Calculated results with some random noise added

Crystal; Symmetry; System; Functional; Remark; Result
monoclinic ZrO2; -; Zr vacancy beside Nb substituting for Zr; approximate HSE06; v_Zr can rearrange into a lower defect; energy released by the reaction Nb_Zr(0) + v_Zr(-4) → Nb_Zr–v_Zr(-4) 0.25 eV
monoclinic HfO2; P21/c; complex of Si substituting for Hf and Nb substituting for Hf at nearest-neighbour separation; approximate HSE06; -; +1/0 level relative to the VBM 4.01 eV
β-Ga2O3; -; Be on Ga's site next to N on O's site; approximate HSE06; "Be_Ga–N_O(+4) has rearranged away from the named sites; Be_Ga–N_O(+4) may not be converged; the host may rearrange around Be_Ga–N_O(+4)"; pair binding energy (Be_Ga(0) + N_O(+4) → Be_Ga–N_O(+4)) 2.35 eV
α-Al2O3; -; substitutional La on the Al sublattice next to Y substituting for Al; approximate HSE06; -; binding energy, neutral complex from neutral partners 0.48 eV
4H-SiC; -; interstitial F atom with Al substituting for Si as its nearest neighbour; approximate HSE06; -; 0/-2 thermodynamic level below the CBM 1.57 eV
Hf0.5Zr0.5O2 in hafnia's polar orthorhombic form, with Hf and Zr in alternate (001) planes; -; Ta on Hf's site next to a vacancy of Hf; approximate HSE06; -; transition level for -1/-3 relative to the VBM 1.37 eV
wurtzite GaN; -; phosphorus on the nitrogen site next to phosphorus at a nitrogen site; approximate HSE06; -; pair binding energy at total charge 0 0.35 eV